1. CuRb₃Se₂ (R3̄c): ML-r2SCAN+rVV10 electron mass (in the ab plane) 0.5 m_e
2. WNiSc₂O₇ (P3m1): ML-r²SCAN electron mass (in the ab plane) 3 m_e